Output of a DFT surrogate for materials that may not exist

When triclinic Cs₃Na₄Ca₁₂Si₅As₉ (P1, no. 1) is calculated with ML-DFT (r2SCAN), the r2SCAN-calculated ε_inf is 7.3.
We ran an ML model of the study of a defect (r2SCAN+rVV10, against HSE06's band edges) on substitutional germanium on the antimony site in monoclinic BiSb₇Te₁₂ (C2/m, no. 12) (remark: further charges may be stable) and found that its defect formation enthalpy at mid-gap E_F under the growth conditions most favourable to the defect is -0.2 eV.
We ran ML-HSE06 + SOC on the InₓGa₁₋ₓSb (x = 0.5)/InₓAl₁₋ₓAs (x = 0.0625) heterojunction, strained to GaAs₀.₉₃₇₅Sb₀.₀₆₂₅ (001) (remark: this method failed a lab check) and found that its valence band step from In₀.₀₆₂₅Al₀.₉₃₇₅As to In₀.₅Ga₀.₅Sb is 1.8 eV.
We ran ML-r2SCAN with HSE06 band edges on As on Gd's site in GdBe3As3 (R-3) (remark: further charges may be stable) and found that its transition level ε(-/0) measured from the VBM is 0.6 eV.
We ran ML-r2SCAN+rVV10 on a neutral silver vacancy defect in tetragonal silver bismuth ditelluride (AgBiTe₂) (P-42₁m, no. 113) (Ag-rich) and found that its defect formation energy is 0.3 eV.
When Zr₃Si₂/AlN(000-1) is calculated with ML-r2SCAN with HSE06 band edges (remark: this method failed a lab check), the barrier height Φ_Bn is 2.4 eV.
When NiAl(110)/rutile-type TiO₂(101) is calculated with ML-r2SCAN+rVV10 (remark: this method failed a lab check), the ideal work of separation is 1.2 J/m2.
We ran ML-r2SCAN and r2SCAN+rVV10 on tetragonal Zn₅In₂Se₇S (I-4m2, no. 119) and found that its electronic contribution to the dielectric constant is 6.6.